A fitted model's guesses for real and hypothetical materials (not calculations)

| Crystal | System | Theory | EA [eV] |
|---|---|---|---|
| delafossite NbCuN$_2$ | (11$\bar{2}$9) face, from the bulk band edges | ML-HSE | 4.2 |